Surrogate-model predictions for materials that may not exist (not first-principles results)

With ML-r2SCAN+rVV10 with HSE06 band edges, we obtain for Al on Si's site in Si2SeS3 (Cm) (remark: further charges may be stable) a transition level above valence band (0/-1) of 1.08 eV.
Calculations on O-site N in Ba3 In2 O6 (I4/mmm) with ML-HSE06 (remark: further charges may be stable) yield a transition level above valence band (0/-1) of 1.90 eV.